According to ML-r2SCAN+rVV10 with HSE06 band edges, the cubic CsF (100)/hexagonal SrP (10-10) heterojunction has a VBO (CsF relative to SrP) of -5.9 eV.